Rough figures, taken from calculations and perturbed at random.

Approximate r²SCAN | an Al dopant on a Si site adjacent to an O vacancy in sinoite (disilicon dinitride oxide) | metastable transition level above valence band (+1/0) | 1.3 eV
Checked the approximate HSE metastable transition level above valence band (+3/+2) for an Al dopant on a Ge site adjacent to a N dopant on an O site in tetragonal germania (remark: Al_Ge–N_O(+3) has rearranged away from the named sites) and got 1.40 eV.
For a F dopant on an O site adjacent to a Zr vacancy in zircon (ZrSiO4), the approximate r²SCAN metastable transition level above valence band (0/-1) is 0.7 eV.
Result for a Ge dopant on an Y site adjacent to a N dopant on an O site in cubic yttria, approximate HSE level, metastable transition level above valence band (+2/+1): about 2.4 eV.
Checked the approximate PBE0 metastable transition level above valence band (+2/+1) for an O vacancy in tetragonal zirconium silicate (ZrSiO4) (I41/amd) and got about 3.95 eV.
For Si on Hf's site next to Si on Hf's site in HfSiO4 (I41/amd), the approximate HSE metastable transition level above valence band (0/-1) is about 4.72 eV.
This section concerns a F dopant on an O site adjacent to a Ga dopant on an Al site in theta-aluminum oxide, whose metastable transition level above valence band (0/-1) in approximate HSE is 5.01 eV.
In the case of In on Cd's site next to a vacancy of Te in zinc-blende CdTe (F-43m), the metastable transition level above valence band (+3/+2) from approximate r²SCAN is -0.2 eV.
The approximate HSE functional places the metastable transition level above valence band (+2/+1) for a Ca dopant on a Zr site adjacent to an O vacancy in monoclinic zirconium dioxide (P21/c) (remark: the host may rearrange around Ca_Zr–v_O(+2); a lower state of Ca_Zr–v_O(+2) may be missing) at about 1.6 eV.
The short answer is that the approximate HSE metastable transition level above valence band (0/-1) for a Si dopant on a Hf site adjacent to a Ta dopant on a Hf site in monoclinic ordered Hf0.5Zr0.5O2 (Pc, chemically ordered alloy) is 5.0 eV.
Question: For a N dopant on an O site adjacent to a Ti dopant on a Hf site in monoclinic hafnia (remark: the host may rearrange around N_O–Ti_Hf(+5)), what is the metastable transition level above valence band (+5/+4) in approximate r²SCAN? Answer: about -0.02 eV.
System: a N dopant on an O site adjacent to a Ti dopant on a Hf site in monoclinic ordered Hf0.5Zr0.5O2 (Pc, chemically ordered alloy) (remark: the host may rearrange around N_O–Ti_Hf(+5)); functional: approximate HSE; metastable transition level above valence band (+5/+4): 1.2 eV.
